According to ML-HSE06, Ru on Ca's site in CaF2 in Fm-3m (remark: further charges may be stable) has a transition level above valence band (+1/0) of 4.74 eV.
According to ML-r²SCAN with HSE06 band edges, a V(Gd) center in Gd3AlO6 in R-3, no. 148 (remark: further charges may be stable) has a transition level above valence band (+1/0) of 0.93 eV.